Predictions of a model fitted to DFT for possibly hypothetical materials (not first-principles results)

TaB2 (10-11) contact to KLaTe2 (0001), lattice match 3 by ML-r2SCAN+rVV10 with HSE06 band edges (remark: this method failed a lab check) => Schottky barrier to the conduction band 2.01 eV
Ag3Sn (100) contact to BaS (100), lattice match 2 by ML-r2SCAN+rVV10 with HSE06 band edges (remark: this method failed a lab check) => Schottky barrier to the conduction band 1.00 eV
Pmmn CuTe(001) on Pnna BiNbO4(100) by ML-r2SCAN+rVV10 with HSE06 band edges (remark: this method failed a lab check) => Schottky barrier to the conduction band 1.48 eV
Ta2GaC (0001) contact to monoclinic ZrO2 (11-1) by ML-r2SCAN+rVV10 with HSE06 band edges (remark: this method failed a lab check) => Schottky barrier to the conduction band 1.03 eV
Y3Ge4 (001) contact to Sr2ZnN2 (001) by ML-r2SCAN+rVV10 with HSE06 band edges (remark: this method failed a lab check) => Schottky barrier to the conduction band 0.32 eV
HfSiS (001) contact to Ba3MgNb2O9 (11-20) by ML-r2SCAN+rVV10 with HSE06 band edges (remark: this method failed a lab check) => Schottky barrier to the conduction band 0.60 eV
RuAl (100) contact to trigonal Si3N4 (10-10) by ML-r2SCAN+rVV10 with HSE06 band edges (remark: this method failed a lab check) => Schottky barrier to the conduction band 3.98 eV
Ag (110) contact to SnTe (100) by ML-r2SCAN+rVV10 with HSE06 band edges (remark: this method failed a lab check) => Schottky barrier to the conduction band 0.26 eV
VTc (110) contact to Na2O (110), lattice match 4 by ML-r2SCAN+rVV10 with HSE06 band edges (remark: this method failed a lab check) => Schottky barrier to the conduction band -0.01 eV
RuAl (110) contact to SrTa2O6 (001) by ML-r2SCAN+rVV10 with HSE06 band edges (remark: this method failed a lab check) => Schottky barrier to the conduction band 0.91 eV
P-6m2 WC(10-10) on F-43m ZnS(110) by ML-r2SCAN+rVV10 with HSE06 band edges (remark: this method failed a lab check) => Schottky barrier to the conduction band 1.19 eV
TaSb2 (001) contact to MgSe (110) [F-43m] by ML-r2SCAN+rVV10 with HSE06 band edges (remark: this method failed a lab check) => Schottky barrier to the conduction band 1.02 eV
R-3m Pt2Te3(0001) on Fm-3m CdF2(111) by ML-r2SCAN+rVV10 with HSE06 band edges (remark: this method failed a lab check) => Schottky barrier to the conduction band 0.86 eV
WSi2 (110) contact to Ba2HfS4 (001) by ML-r2SCAN+rVV10 with HSE06 band edges (remark: this method failed a lab check) => Schottky barrier to the conduction band -0.55 eV
Al (111) contact to Ba3P4 (010) by ML-r2SCAN+rVV10 with HSE06 band edges (remark: this method failed a lab check) => Schottky barrier to the conduction band 0.45 eV
Nb (111) contact to TiPtSn (110) by ML-r2SCAN+rVV10 with HSE06 band edges (remark: this method failed a lab check) => Schottky barrier to the conduction band 0.73 eV
Ti2GaN (0001) contact to SiO2 (110) [I-42d] by ML-r2SCAN+rVV10 with HSE06 band edges (remark: this method failed a lab check) => Schottky barrier to the conduction band 2.52 eV
NiS (02-21) contact to Ga2AsP (100) [zincblende (110)] by ML-r2SCAN+rVV10 with HSE06 band edges (remark: this method failed a lab check) => Schottky barrier to the conduction band 1.23 eV
Sn (100) contact to CsCuO (110) by ML-r2SCAN+rVV10 with HSE06 band edges (remark: this method failed a lab check) => Schottky barrier to the conduction band 1.52 eV
Cr (100) contact to AgCl (100) by ML-r2SCAN+rVV10 with HSE06 band edges (remark: this method failed a lab check) => Schottky barrier to the conduction band 0.40 eV
NbAs (001) contact to SiC (110) [F-43m] by ML-r2SCAN+rVV10 with HSE06 band edges (remark: this method failed a lab check) => Schottky barrier to the conduction band 0.65 eV
P63/mmc Ti3SiC2(0001) on I-42d ZnSnSb2(110) by ML-r2SCAN+rVV10 with HSE06 band edges (remark: this method failed a lab check) => Schottky barrier to the conduction band 0.20 eV
Pm-3m Ti3InN(100) on P63/mmc WS2(0001) by ML-r2SCAN+rVV10 with HSE06 band edges (remark: this method failed a lab check) => Schottky barrier to the conduction band 0.56 eV
ThTe (111) contact to monoclinic HfZrO4 (10-2) [ferroelectric hafnia (210)] by ML-r2SCAN+rVV10 with HSE06 band edges (remark: this method failed a lab check) => Schottky barrier to the conduction band 0.91 eV